| Crystal | Method | Remark | CBO (Hf0.9B0.1O1.42N0.35 relative to WS2) [eV] |
|---|---|---|---|
| amorphous Hf0.9B0.1O1.42N0.35 on monolayer WS2 | ML-r2SCAN with hybrid band edges | a learned potential made the glass; this method failed a lab check | 1.7 |